compound  functional  ρ [g cm⁻³]
non-crystalline La2O3-SiO2-Y2O3 (molar ratio 36.3:51.9:11.9)  an ML model of a learned potential  4.98